Approximate values from a learned model (not calculations)

Compound, Symmetry, Case, Functional, Remark, Result
amorphous SiO2/HfO2 with an oxide layer of 50% Po and 50% Nb, -, -, ML-DFT-r2SCAN, a learned potential made the glass; this method failed a lab check; the HfO2 is largely crystalline, threshold shift -0.79 V
a-GeAsSbTe (atomic ratio Ge:As:Sb:Te = 35:34:14:17), -, -, ML-r²SCAN+rVV10, a learned potential made the glass, density 5.4 g/cm³
film of Ti(0001) on Ti-terminated Ti2SC(0001) (211 MAX type), -, -, ML-r²SCAN+rVV10, this method failed a lab check, work of separation 4.3 J/m²
Sr3TiN3, R-3, "neutral N vacancy, N-rich", ML-DFT-r2SCAN, -, formation energy 3.5 eV
Ag2B2OS3, C2, "Ag migration by the vacancy mechanism, charge: 1, path: the easiest", ML-r²SCAN on a learned potential's paths, -, migration barrier 0.2 eV
Sr5P3H(10-12), "P6_3/mcm, no. 193", -, ML-r²SCAN+rVV10, -, surface energy 0.8 J/m²
Ca4Pb11MoO16, "P1, no. 1", -, ML-DFT-r2SCAN, -, predicted band gap 0.6 eV
1L GeS in contact with Ru(10-10), -, -, ML-r²SCAN+rVV10 with HSE06 band edges, this method failed a lab check, electron barrier 0.7 eV